Approximate values from a learned model for materials that may not exist.

When Ag(100) [Fm-3m]/PbI2(0001) [P63mc] [4H polytype] is calculated with ML-r2SCAN+rVV10 with HSE06 band edges (remark: this method failed a lab check), the φBn is -0.44 eV. When Fm-3m Rh(100) on R-3 CaPdF6(01-12) is calculated with ML-r2SCAN+rVV10 with HSE06 band edges (remark: this method failed a lab check), the φBn is 0.76 eV. When PdCoO2(01-12) [R-3m]/SrS(100) [Fm-3m], fit 2 is calculated with ML-r2SCAN+rVV10 with HSE06 band edges (remark: this method failed a lab check), the φBn is 1.98 eV. We ran ML-r2SCAN+rVV10 with HSE06 band edges on YGe3(010) [Cmcm]/AlInAs2(112) [P-4m2] [zincblende (110)], fit 3 (remark: this method failed a lab check) and found that its φBn is 0.71 eV. When P63/mmc Ti(0001) on P4/nmm BiOF(001) is calculated with ML-r2SCAN+rVV10 with HSE06 band edges (remark: this method failed a lab check), the φBn is 1.07 eV. When Fm-3m Al(110) on Fm-3m Rb2Se(110) is calculated with ML-r2SCAN+rVV10 with HSE06 band edges (remark: this method failed a lab check), the φBn is 0.39 eV. We ran ML-r2SCAN+rVV10 with HSE06 band edges on Ag(111) [Fm-3m]/ZnAs(010) [Pbca], fit 2 (remark: this method failed a lab check) and found that its φBn is 0.79 eV. We ran ML-r2SCAN+rVV10 with HSE06 band edges on TiAl3(101) [I4/mmm]/NbO2(101) [I41/a], fit 2 (remark: this method failed a lab check) and found that its φBn is 0.38 eV. We ran ML-r2SCAN+rVV10 with HSE06 band edges on Cu(100) [Fm-3m]/GaSb(111)A [F-43m] (remark: this method failed a lab check) and found that its φBn is 0.55 eV. When HfSi(001) [Pnma]/Ta2O5(100) [C2/c] is calculated with ML-r2SCAN+rVV10 with HSE06 band edges (remark: this method failed a lab check), the φBn is 0.45 eV. We ran ML-r2SCAN+rVV10 with HSE06 band edges on Zn(0001) [P63/mmc]/Li2Se(111) [Fm-3m] (remark: this method failed a lab check) and found that its φBn is 1.78 eV. We ran ML-r2SCAN+rVV10 with HSE06 band edges on P63/mmc Re(0001) on Pnma CaSc2O4(100) (remark: this method failed a lab check) and found that its φBn is 2.08 eV. We ran ML-r2SCAN+rVV10 with HSE06 band edges on TiN(100) [Fm-3m]/SiC(111)B [F-43m] (remark: this method failed a lab check) and found that its φBn is 0.62 eV. We ran ML-r2SCAN+rVV10 with HSE06 band edges on Pt2Si(100) [I4/mmm]/Ba3SiO5(112) [I4/mcm] (remark: this method failed a lab check) and found that its φBn is 4.33 eV. We ran ML-r2SCAN+rVV10 with HSE06 band edges on HfRu(111) [Pm-3m]/BaZrO3(100) [Pm-3m] (remark: this method failed a lab check) and found that its φBn is 1.03 eV. We ran ML-r2SCAN+rVV10 with HSE06 band edges on Fm-3m Au(110) on R-3c CaCO3(10-14) (remark: this method failed a lab check) and found that its φBn is 4.10 eV.